Estimates, from a fitted model

Columns: ML-estimated bulk modulus [GPa]; ML-estimated atomic volume [Å³]; ML-estimated enthalpy of formation ΔH_f [eV/atom]; ML-estimated Debye characteristic temperature [kelvin]; ML-estimated thermal conductivity κ [W/(m K)]
Br3GdHgI | 18.0 34.2 -1.47 110 0.47
Mo3PPd2 | 273 14.39 -0.32 390 9
CFeY | 137 15.07 -0.38 400 8
Cl2O15Pd2Pr2Y2 | 86 13.73 -1.98 340 2.0
Li2O12SrV4 | 46.4 13.43 -2.56 390 2.0
BeH4Na2 | 23.1 11.30 -0.29 530 4.5
S4TaTm | 57 21.8 -1.58 230 1.9
Cr2S4V | 78 16.15 -1.02 380 3.0